Estimated by a model fitted to DFT

With estimated r2SCAN+rVV10, we obtain for a Ta$_{2}$C(0001) (P$\bar{3}$m1)/Ta$_{3}$B$_{2}$(100) (P4/mbm) stack a separation work of 5.35 J/m².

Calculations on a BeO(11$\bar{2}$0) (P6$_{3}$mc)/BaS$_{3}$(100) (P$\bar{4}$2$_{1}$m) stack with estimated r2SCAN+rVV10 yield a separation work of 0.35 J/m².

Calculations on Im-3m Fe(110) on Pca21 ZrO2(100) with estimated r2SCAN+rVV10 (remark: this method failed a lab check: work of separation) yield a separation work of 1.88 J/m².

With estimated r2SCAN+rVV10, we obtain for a Pt(111) (Fm$\bar{3}$m)/TiAl(110) (P4/mmm) stack a separation work of 5.25 J/m².

With estimated r2SCAN+rVV10, we obtain for P63/mmc Os(0001) on R-3m YOF(0001) (remark: this method failed a lab check: work of separation) a separation work of 0.6 J/m².

With estimated r2SCAN+rVV10, we obtain for a Nb$_{2}$Se(100) (C2/m)/PrCd(110) (Pm$\bar{3}$m) stack a separation work of 1.8 J/m².

Calculations on a PdGa(100) (P2$_{1}$3)/Hf$_{2}$N$_{2}$S(01$\bar{1}$1) (P$\bar{3}$m1) stack with estimated r2SCAN+rVV10 (remark: this method failed a lab check: work of separation) yield a separation work of 1.17 J/m².

With estimated r2SCAN+rVV10, we obtain for a SiGe(110) (F$\bar{4}$3m)/Sc$_{2}$Se$_{3}$(001) (Fddd) stack a separation work of 1.32 J/m².

Calculations on Pm-3m HfRu(111) on Pm-3m ScRh3(111) with estimated r2SCAN+rVV10 yield a separation work of 4.09 J/m².

Calculations on Ti(0001) on NbN(001) (rock salt structure) with estimated r2SCAN+rVV10 (remark: this method has passed no lab check, and failed one on pairs that react) yield an ideal work of separation (W$_{sep}$) of 3.61 J/m².

With estimated r2SCAN+rVV10, we obtain for a V$_{2}$C(010) (Pbcn)/PdCoO$_{2}$(01$\bar{1}$2) (R$\bar{3}$m) stack a separation work of 3.49 J/m².

Calculations on a NaH(100) (Fm$\bar{3}$m)/PbS(100) (Fm$\bar{3}$m) stack with estimated r2SCAN+rVV10 yield a separation work of 0.33 J/m².

With estimated r2SCAN+rVV10, we obtain for Ca(111) on molybdenum disilicide-structured MoSi$_{2}$(110) (remark: this method has passed no lab check, and failed one on pairs that react) an ideal work of separation (W$_{sep}$) of 1.97 J/m².

Calculations on a BeO(0001)A (P6$_{3}$mc)/TcP$_{3}$(100) (Pnma) stack with estimated r2SCAN+rVV10 yield a separation work of 1.54 J/m².

Calculations on a MnGa(001) (P4/mmm)/Nb$_{4}$N$_{5}$(100) (I4/m) stack with estimated r2SCAN+rVV10 yield a separation work of 2.95 J/m².

With estimated r2SCAN+rVV10, we obtain for an AgAlSe$_{2}$(110) (I$\bar{4}$2d)/KN$_{3}$(112) (I4/mcm) stack a separation work of 0.6 J/m².